Surrogate-model predictions

cubic SrMg (111) on cubic LaZn (110) | surrogate r2SCAN+rVV10 | work of separation: 1.44 J/m²
tetragonal Ta$_3$B$_2$ (100) on tetragonal CaMoO$_4$ (112) | surrogate r2SCAN+rVV10 (remark: this method failed a lab check: work of separation) | work of separation: 1.93 J/m²
cubic ErSb (100) on tetragonal MnPt (001) | surrogate r2SCAN+rVV10 | work of separation: 2.42 J/m²
cubic RbI (100) on hexagonal YCuO$_2$ (10$\bar{1}$0) | surrogate r2SCAN+rVV10 | work of separation: 0.44 J/m²
P6/mmm LaCu2(10-11) on P4/mmm NbIr(101) | surrogate r2SCAN+rVV10 | work of separation: 2.86 J/m²
hexagonal Li$_3$N (11$\bar{2}$0) on rhombohedral CuRhO$_2$ (10$\bar{1}$1) | surrogate r2SCAN+rVV10 | work of separation: 2.54 J/m²
tetragonal Cu$_2$ZnGeSe$_4$ (001) on cubic SrF$_2$ (110) | surrogate r2SCAN+rVV10 | work of separation: 0.44 J/m²
hexagonal Cd (0001) on hexagonal Er (10$\bar{1}$0) | surrogate r2SCAN+rVV10 | work of separation: 1.96 J/m²
hexagonal Tm (0001) on hexagonal SrIn$_2$P$_2$ (0001) | surrogate r2SCAN+rVV10 (remark: this method failed a lab check: work of separation) | work of separation: 2.46 J/m²
tetragonal MoB (001) on tetragonal RuO$_2$ (110) | surrogate r2SCAN+rVV10 | work of separation: 3.06 J/m²
cubic HfC (100) on orthorhombic HfSi$_2$ (010) | surrogate r2SCAN+rVV10 | work of separation: 2.78 J/m²
monoclinic HfTe$_3$ (001) on tetragonal MoO$_2$ (100) | surrogate r2SCAN+rVV10 | work of separation: 0.35 J/m²
cubic ThP (100) on trigonal Ta$_2$C (01$\bar{1}$1) | surrogate r2SCAN+rVV10 | work of separation: 2.27 J/m²
Ag (001) on top of Mo-terminated A15-structured Mo$_3$Si (110) | surrogate r2SCAN+rVV10 (remark: this method has passed no lab check, and failed one on pairs that react) | work of separation: 2.63 J/m²
tetragonal TaNi$_2$ (001) on cubic HoTl (100) | surrogate r2SCAN+rVV10 | work of separation: 3.67 J/m²
orthorhombic CaTiO$_3$ (001) on orthorhombic BaSiN$_2$ (010) | surrogate r2SCAN+rVV10 | work of separation: 0.59 J/m²
tetragonal NiF$_2$ (110) on hexagonal CdBr$_2$ (0001) | surrogate r2SCAN+rVV10 | work of separation: 0.21 J/m²
cubic Nb$_3$Sn (100) on cubic NaH (100) | surrogate r2SCAN+rVV10 (remark: this method failed a lab check: work of separation) | work of separation: 1.12 J/m²
orthorhombic Y$_3$Ge$_4$ (001) on hexagonal SrAg$_5$ (11$\bar{2}$1) | surrogate r2SCAN+rVV10 | work of separation: 1.71 J/m²
Pnma LaLuO3(001) on R-3m KErS2(10-14) | surrogate r2SCAN+rVV10 | work of separation: 0.97 J/m²
cubic CoSi$_2$ (110) on tetragonal NiF$_2$ (110) | surrogate r2SCAN+rVV10 (remark: this method failed a lab check: work of separation) | work of separation: 1.07 J/m²
hexagonal NbAu$_2$ (10$\bar{1}$0) on tetragonal CuGaSe$_2$ (101) | surrogate r2SCAN+rVV10 (remark: this method failed a lab check: work of separation) | work of separation: 2.3 J/m²
hexagonal Pd$_2$Si (11$\bar{2}$1) on hexagonal Mg (0001) | surrogate r2SCAN+rVV10 | work of separation: 2.26 J/m²
tetragonal HgCdTe$_2$ (112) [zincblende (110)] on cubic RuSi (110) | surrogate r2SCAN+rVV10 | work of separation: 1.54 J/m²
Fm-3m Au(100) on P42/mbc PdSe(001) | surrogate r2SCAN+rVV10 (remark: this method failed a lab check: work of separation) | work of separation: 1.72 J/m²
tetragonal Pt$_3$Ge (101) on monoclinic NbTe$_2$ (10$\bar{1}$) | surrogate r2SCAN+rVV10 | work of separation: 1.2 J/m²
orthorhombic TiGe$_2$ (010) on orthorhombic Ca$_3$VN$_3$ (001) | surrogate r2SCAN+rVV10 (remark: this method failed a lab check: work of separation) | work of separation: 1.57 J/m²
Cmc21 MoP2(111) on P4/mmm MnPd(110) | surrogate r2SCAN+rVV10 | work of separation: 2.7 J/m²
P4/mmm FePt(001) on Cmcm NiB(010) | surrogate r2SCAN+rVV10 | work of separation: 4.23 J/m²
cubic LaMg (100) on rhombohedral Cs$_2$O (10$\bar{1}$4) | surrogate r2SCAN+rVV10 (remark: this method failed a lab check: work of separation) | work of separation: 1.39 J/m²
orthorhombic Cs$_2$S$_3$ (010) on tetragonal BaWO$_4$ (001) | surrogate r2SCAN+rVV10 | work of separation: 0.3 J/m²
Pt (001) on top of Co-terminated FeSi-structured CoSi (111) | surrogate r2SCAN+rVV10 (remark: this method has passed no lab check, and failed one on pairs that react) | work of separation: 4.26 J/m²